Estimates only: a machine-learned model predicted what each named method would give, and no value below is a calculation or measurement. Some random noise has been added.

The estimated r2SCAN meta-GGA relaxed separation energy per unit area for a layer of Rh(111) on a substrate of baddeleyite-structured ZrO2(-111) with 9.0 atoms/nm² of Cl sandwiched between them (remark: not checked against measurements) is 0.08 J m-2.
Estimated work of adhesion (energy per area to part the interface into relaxed surfaces, leaving the impurity where the energy is lower) for the Ag(111)/Ta-terminated ε-TaN-structured TaN(0001) boundary decorated with 5.4 atoms of S per square nanometre (remark: not checked against measurements) (estimated r2SCAN meta-GGA): 0.7 J m-2.
For the film-substrate work of separation (including relaxation, with the impurity remaining on the surface where it is more stable) for W(110) on tungsten carbide-structured TaN(10-10) with 2.4 atoms/nm² of H between them (remark: this method has passed no lab check, and failed one on pairs that react), the estimated r2SCAN+rVV10 value is 3.1 J m-2.
Here the film-substrate work of separation (including relaxation, with the impurity remaining on the surface where it is more stable) for a film of Al(111) on HfSi2(101) with F at a dose of 1.0e15 cm^-2 at the interface (remark: this method has passed no lab check, and failed one on pairs that react) is given by estimated r2SCAN+rVV10 as 1.1 J m-2.
The relaxed work of separation (cost per unit area of detaching the film, with the impurity on the more favourable face) obtained with estimated r2SCAN meta-GGA for the Cd(0001)/Al-terminated AlB2(0001) interface with a sheet density of 3.7e14 H atoms per cm² (remark: not checked against measurements) is about 0.4 J m-2.
With exchange and correlation described by estimated r2SCAN+rVV10, the relaxed work of separation (cost per unit area of detaching the film, with the impurity on the more favourable face) for AgMg(110) on CoSi2(111) with 6.6 C atoms per square nanometre where the two meet (remark: this method has passed no lab check, and failed one on pairs that react) is about 1.3 J m-2.
Estimated r2SCAN+rVV10 | the Bi(0001)/baddeleyite-structured ZrO2(-111) stack with S at 3.8 atoms per nm² between the layers (remark: this method failed a lab check: a work of adhesion's change between two substrates) | relaxed separation work (lower of the values for leaving the impurity on the film or on the substrate) | 0.3 J m-2
